* monoclinic Ca$_{6}$Se$_{5}$Po(131) in No. 12, from the bulk band edges: ML-HSE06 hybrid DFT E$_{vac}$ − E$_{VBM}$ 4.6 eV
* monoclinic strontium selenite(100) in No. 14, from the bulk band edges: ML-HSE06 hybrid DFT E$_{vac}$ − E$_{VBM}$ 6.6 eV
* monoclinic LuTiO$_{3}$Br(001) in No. 12, from the bulk band edges: ML-r2SCAN meta-GGA E$_{vac}$ − E$_{VBM}$ 7.6 eV
* orthorhombic AgGaTeS(011) in No. 24, from the bulk band edges: ML-HSE06 hybrid DFT E$_{vac}$ − E$_{VBM}$ 5.8 eV
* triclinic Ra2CuTeO6 in P-1, (010) surface plane, from the bulk band edges: ML-r2SCAN meta-GGA E$_{vac}$ − E$_{VBM}$ 4.2 eV
* MgAl2C2 in P-3m1, (11-20) surface, from the bulk band edges: ML-r2SCAN meta-GGA E$_{vac}$ − E$_{VBM}$ 4.4 eV
* Li4TeS in P4/mmm, (001) surface, from the bulk band edges: ML-r2SCAN meta-GGA E$_{vac}$ − E$_{VBM}$ 4.5 eV
* cubic Mg$_{3}$CdTe$_{4}$(210) in No. 215, from the bulk band edges: ML-HSE06 hybrid DFT E$_{vac}$ − E$_{VBM}$ 6.6 eV
* cubic Fr$_{2}$NaDyBr$_{6}$(111) in No. 225, from the bulk band edges: ML-r²SCAN+rVV10 (remark: 4f levels left out) E$_{vac}$ − E$_{VBM}$ 5.8 eV
* cubic lithium phosphide(110) in No. 223, from the bulk band edges: ML-r²SCAN+rVV10 E$_{vac}$ − E$_{VBM}$ 3.1 eV
* Cs2CeCl4F2 in C2/m, (10-1) surface, from the bulk band edges: ML-HSE06 hybrid DFT E$_{vac}$ − E$_{VBM}$ 7.8 eV
* hexagonal Ba$_{3}$CrLu$_{2}$O$_{9}$(0001) in No. 194, from the bulk band edges: ML-HSE06 hybrid DFT E$_{vac}$ − E$_{VBM}$ 4.7 eV
* tetragonal barium gadolinium niobate(100) in No. 87, from the bulk band edges: ML-r2SCAN meta-GGA E$_{vac}$ − E$_{VBM}$ 5.9 eV
* monoclinic gallium(III) telluride(010) in No. 9, from the bulk band edges: ML-HSE06 hybrid DFT E$_{vac}$ − E$_{VBM}$ 5.2 eV
* cubic Cs$_{2}$RbSbCl$_{6}$(100) in No. 225, from the bulk band edges: ML-r²SCAN+rVV10 E$_{vac}$ − E$_{VBM}$ 5.3 eV
* SrFe4O7 in P63/m, (10-11) surface, from the bulk band edges: ML-HSE06 hybrid DFT E$_{vac}$ − E$_{VBM}$ 6.1 eV
* orthorhombic Na$_{2}$ZnSnTe$_{2}$Se$_{2}$(111) in No. 42, from the bulk band edges: ML-HSE06 hybrid DFT E$_{vac}$ − E$_{VBM}$ 5.2 eV
* monoclinic Y$_{2}$NiSiO$_{6}$(201) in No. 14, from the bulk band edges: ML-HSE06 hybrid DFT E$_{vac}$ − E$_{VBM}$ 7.1 eV
* monoclinic GaPaO$_{4}$(11$\bar{1}$) in No. 13, from the bulk band edges: ML-HSE06 hybrid DFT E$_{vac}$ − E$_{VBM}$ 8.0 eV
* monoclinic YCuMgSe$_{3}$(201) in No. 11, from the bulk band edges: ML-r2SCAN meta-GGA E$_{vac}$ − E$_{VBM}$ 4.9 eV
* monoclinic Li$_{2}$Mo$_{3}$Se$_{4}$(101) in No. 6, from the bulk band edges: ML-r2SCAN meta-GGA E$_{vac}$ − E$_{VBM}$ 4.6 eV
* monoclinic Ba$_{3}$Hf$_{2}$ZrN$_{6}$(10$\bar{1}$) in No. 12, from the bulk band edges: ML-HSE06 hybrid DFT E$_{vac}$ − E$_{VBM}$ 2.8 eV
* C14H16Ag2F6N6O8Te2 in C2/m, (001) surface, from the bulk band edges: ML-HSE06 hybrid DFT E$_{vac}$ − E$_{VBM}$ 6.1 eV
* Na2Li2B2O5 in Cmcm, (110) surface, from the bulk band edges: ML-r2SCAN meta-GGA E$_{vac}$ − E$_{VBM}$ 4.7 eV
* Mg2VN3 in C2/m, (20-3) surface, from the bulk band edges: ML-HSE06 hybrid DFT E$_{vac}$ − E$_{VBM}$ 4.6 eV
* tetragonal Na$_{2}$MnGeS$_{4}$(110) in No. 82, from the bulk band edges: ML-HSE06 hybrid DFT E$_{vac}$ − E$_{VBM}$ 6.3 eV
* monoclinic calcium tellurite(101) in No. 4, from the bulk band edges: ML-r2SCAN meta-GGA E$_{vac}$ − E$_{VBM}$ 6.1 eV
* rhombohedral CdPtF$_{6}$(0001) in No. 148, from the bulk band edges: ML-r²SCAN+U E$_{vac}$ − E$_{VBM}$ 9.3 eV
* triclinic InHf$_{3}$N$_{5}$(021) in No. 2, from the bulk band edges: ML-HSE06 hybrid DFT E$_{vac}$ − E$_{VBM}$ 5.3 eV
* rhombohedral strontium plumbate(01$\bar{1}$2) in No. 148, from the bulk band edges: ML-r²SCAN+U E$_{vac}$ − E$_{VBM}$ 5.5 eV
* orthorhombic neodymium cuprate(210) in No. 64, from the bulk band edges: ML-r2SCAN meta-GGA (remark: 4f levels left out) E$_{vac}$ − E$_{VBM}$ 5.0 eV
* trigonal rubidium scandium double tungstate(10$\bar{1}$2) in No. 164, from the bulk band edges: ML-HSE06 hybrid DFT E$_{vac}$ − E$_{VBM}$ 8.9 eV